Formula; Symmetry; Functional; Remark; Estimated least direct gap [eV]
orthorhombic BeAu2O4; Fddd; ML-HSE06; -; 2.72
triclinic Na8DyBr5Cl6; P-1; ML-HSE06; 4f levels left out; 6.11
triclinic Ti7W6O30; P1; ML-HSE06; -; 1.09
triclinic CsAg2CdF5; P-1; ML-r2SCAN; -; 1.84
Ni2PtO4; Pbam; ML-r²SCAN+U; -; 1.98
triclinic Sc7Cr8InO24; P1; ML-HSE06; -; 4.10
triclinic Sc5Y11O24; P1; ML-HSE06; -; 5.68
monoclinic KLaCdO3; P2_1/m; ML-r2SCAN; -; 2.53
Zr4ON3F5; P21/c; ML-HSE06; -; 3.73
triclinic K2BP8N15; P1; ML-HSE06; -; 5.69
triclinic Na4MoO5; P-1; ML-r2SCAN; -; 3.26
triclinic RaSeO4; P-1; ML-r²SCAN+U; -; 4.50